# Machine-learning estimates for materials that may not exist (not simulated directly)

ML-r2SCAN+U shifted to the HSE06 gap gives Ca₂NiFeSi₄O₁₂ (C2) a birefringence at 589 nm of 0.030.
ML-r2SCAN+rVV10 shifted to the HSE06 gap gives RbNbOBr4 (C2) a birefringence at 589 nm of 0.34.
ML-r2SCAN+rVV10 shifted to the HSE06 gap predicts that C₁₄H₈Cr₂O₆U (P-1) has a birefringence at 589 nm of 0.25.
ML-r2SCAN+U shifted to the HSE06 gap predicts that BaCo(PO₄)₂ (C2/m) has a birefringence at 589 nm of 0.36.
ML-r2SCAN+U shifted to the HSE06 gap gives ordered Ba₀.₇₅Ca₂.₂₅FeSb₂O₉ (P-3m1) a birefringence at 589 nm of 0.0240.
ML-r2SCAN shifted to the HSE06 gap predicts that Zn₂VO₃(AsO₄) (Cm) has a birefringence at 589 nm of 0.073.
ML-r2SCAN shifted to the HSE06 gap + SOC predicts that Ni₄H₄O₄Pb (P2₁/c) has a birefringence at 589 nm of 0.057.
ML-r2SCAN shifted to the HSE06 gap predicts that Ge₃AsP₂ (C2/m) has a birefringence at 589 nm of 0.27.
ML-r2SCAN shifted to the HSE06 gap gives Li₄Br₃F (Pmn2₁) a birefringence at 589 nm of 0.0115.
ML-r2SCAN shifted to the HSE06 gap predicts that Ca₂ZnWN₄ (calcium zinc tungsten nitride) (I-42m) has a birefringence at 589 nm of 0.118.
ML-r2SCAN shifted to the HSE06 gap gives MgTi2CrAg2S12 (P-1) a birefringence at 589 nm of 0.70.
ML-r2SCAN shifted to the HSE06 gap predicts that Sn₂MoO₇ (tin molybdenum oxide) (P1) has a birefringence at 589 nm of 0.153.
ML-r2SCAN+rVV10 shifted to the HSE06 gap predicts that Be₂(NO₃)₃F (C2) has a birefringence at 589 nm of 0.190.
ML-r2SCAN+rVV10 shifted to the HSE06 gap predicts that CsICl₄ (I4/mcm) has a birefringence at 589 nm of 0.27.
ML-r2SCAN shifted to the HSE06 gap gives K₂Os(GaO)(GaO₂)₂Br₃ (P2₁/m) a birefringence at 589 nm of 0.069.
ML-r2SCAN+rVV10 shifted to the HSE06 gap predicts that RbTl₂LaCl₆ (rubidium thallium lanthanum chloride) (R3) has a birefringence at 589 nm of 0.0225.
ML-r2SCAN shifted to the HSE06 gap predicts that ordered Rb₀.₅Li₀.₅NO₃ (Pc) has a birefringence at 589 nm of 0.134.
ML-r2SCAN+U shifted to the HSE06 gap predicts that InCrPtF₆ (indium chromium platinum fluoride) (P312) has a birefringence at 589 nm of 0.072.
ML-r2SCAN shifted to the HSE06 gap predicts that CaYb6F12 (P1) has a birefringence at 589 nm of 0.100.
ML-r2SCAN shifted to the HSE06 gap gives ordered Mg₀.₅ZnCd₁.₅BeTe₄ (P-1) a birefringence at 589 nm of 0.043.
ML-r2SCAN+rVV10 shifted to the HSE06 gap predicts that CsAgMgS2 (Cmme) has a birefringence at 589 nm of 0.062.
ML-r2SCAN shifted to the HSE06 gap predicts that Zn2ZrF8 (C2/m) has a birefringence at 589 nm of 0.034.
ML-r2SCAN+U shifted to the HSE06 gap predicts that Ra₄CaCu₂Ni₄F₂₈ (C2) has a birefringence at 589 nm of 0.37.
ML-r2SCAN shifted to the HSE06 gap gives Li3MgSbO5 (P-1) a birefringence at 589 nm of 0.030.